{"formula": "amorphous WO3-HfO2-GeO2 (16 mol% HfO2 and 13 mol% GeO2, balance WO3)", "xc": "ML-r²SCAN", "remark": "a learned potential made the glass", "static dielectric constant": 9.9}
{"formula": "Pnma SrH2(001) on I4/m Ga2Te5(100), fit 2", "xc": "ML-r²SCAN+rVV10 with HSE06 band edges", "valence-band offset (SrH2 minus Ga2Te5) [eV]": 0.43}
{"formula": "Nb3SbS6", "sg": "R-3m", "xc": "ML-r²SCAN", "bulk modulus B [GPa]": 64}
{"formula": "rutile-type IrO2(101) covered by Re(0001)", "xc": "ML-r²SCAN+rVV10", "remark": "this method failed a lab check", "work of separation [J/m2]": 3.73}
{"formula": "monolayer MoSSe (S side down) on NbS2", "xc": "ML-r²SCAN+rVV10", "rigid work of separation [J/m2]": 0.34}
{"formula": "Nb2TeSe3I4", "sg": "P-1", "xc": "ML-r²SCAN+rVV10", "shear modulus [GPa]": 11.5}
{"formula": "orthorhombic As1 S1 Sc3", "sg": "Pnma, #62", "xc": "ML-r²SCAN", "shear modulus [GPa]": 56}
{"formula": "Zn2CoF6", "sg": "R3", "xc": "ML-r²SCAN+U+rVV10", "bulk modulus B [GPa]": 70}
{"formula": "rhombohedral La15Co16Sc17 intermetallic", "sg": "R-3m, #166", "xc": "ML-r²SCAN", "formation energy from the elements [eV atom⁻¹]": -0.06}
{"formula": "rhombohedral MgPt3Zn3 intermetallic", "sg": "R-3, #148", "case": "(2-1-13) surface", "xc": "ML-r²SCAN", "γ_surf [J/m2]": 1.28}
{"formula": "monoclinic O11 Sb2 Se4(011) surface", "sg": "P21/c, #14", "case": "from the bulk band edges", "xc": "ML-r²SCAN", "ionization potential [eV]": 6.53}
{"formula": "amorphous Hf52Al34Zr14 oxide", "xc": "ML-r²SCAN+rVV10", "remark": "a learned potential made the glass", "per-atom formation energy [eV atom⁻¹]": -3.57}
{"formula": "Li8AlPa7O24", "sg": "I-4", "case": "Li migration by the interstitial mechanism, charge: 1, path: the easiest", "xc": "ML-HSE06 on a learned potential's paths", "migration barrier [eV]": 0.54}
{"formula": "amorphous In2O3-TeO2-SnO2 (33.5 mol% SnO2 and 24.2 mol% In2O3, balance TeO2)", "xc": "ML-r²SCAN+rVV10", "remark": "a learned potential made the glass", "per-atom formation energy [eV atom⁻¹]": -1.62}
{"formula": "RbY3Hf2O9", "sg": "P21/m", "xc": "ML-r²SCAN+rVV10", "predicted band gap [eV]": 4.22}
{"formula": "monoclinic Ge1 Li1 S4 Tb1", "sg": "P21, #4", "xc": "ML-r²SCAN+rVV10", "shear modulus [GPa]": 22.9}
{"formula": "Sr3Li2Zr7CrN14", "sg": "P1", "xc": "ML-r²SCAN", "remark": "without LO-TO splitting", "highest Γ-point phonon frequency [1/cm]": 798}
{"formula": "monoclinic Ge2 In1 K1 O6", "sg": "C2/c, #15", "xc": "ML-DD-r²SCANH with spin-orbit coupling", "predicted band gap [eV]": 6.08}
{"formula": "HfN on diamond(110)", "xc": "ML-r²SCAN", "γ_int [J/m2]": 4.09}
{"formula": "orthorhombic Ag1 F1 Hg1 S1(012) surface", "sg": "Pmma, #51", "case": "from the bulk band edges", "xc": "ML-r²SCAN", "ionization potential [eV]": 5.88}
{"formula": "β-Al0.75Ga1.25O3/β-Al1.25Ga0.75O3 on β-Ga2O3(−201)", "xc": "an ML model of a dielectric-dependent hybrid + spin-orbit coupling", "remark": "this method failed a lab check", "conduction-band offset (β-Al1.25Ga0.75O3 minus β-Al0.75Ga1.25O3) [eV]": 0.45}
{"formula": "Co2Si on Si(110), with segregated Ti", "xc": "ML-r²SCAN with HSE06 band edges", "remark": "this method failed a lab check", "n-type barrier height [eV]": 0.44}
{"formula": "monoclinic O14 P4 Ti3(11-1) surface", "sg": "P21/c, #14", "case": "from the bulk band edges", "xc": "ML-r²SCAN", "ionization potential [eV]": 5.29}
{"formula": "CsBi2Te6Pt3", "sg": "P-1", "xc": "ML-r²SCAN+rVV10", "Drude plasma energy ħΩ_p [eV]": 1.92}